| crystal | symmetry | method | remark | result |
|---|---|---|---|---|
| HfTi3AlIn | Amm2 | ML-r2SCAN meta-GGA | - | bulk modulus 110 GPa |
| a-As₄₉S₁₀Se₄₁ | - | ML-r²SCAN+rVV10 | a learned potential made the glass | formation energy relative to the pure elements 0.0 eV per atom |